Rough figures, taken from calculations and perturbed at random

compound; symmetry; system; functional; remark; result
HfO2; Pca21; complex of a single F atom replacing O and Zr at a site normally held by Hf at nearest-neighbour separation; approximate HSE06; some electrons of F_O–Zr_Hf(-3) may be the host's own; association energy for F_O(-1) + Zr_Hf(-1) + e⁻ → F_O–Zr_Hf(-3) 1.64 eV
wurtzite GaN; P63mc; As on N's site next to a vacancy of Ga; approximate HSE06; As_N–v_Ga can rearrange into a lower defect; binding energy (positive if they attract) (As_N(0) + v_Ga(-2) → As_N–v_Ga(-2)) 2.59 eV